Learned estimates of DFT results (not first-principles results):

## hexagonal SiHf3Bi4Te (P6/mmm)
ML-r2SCAN results
magnetic moment per atom: 0.000 Bohr magnetons per atom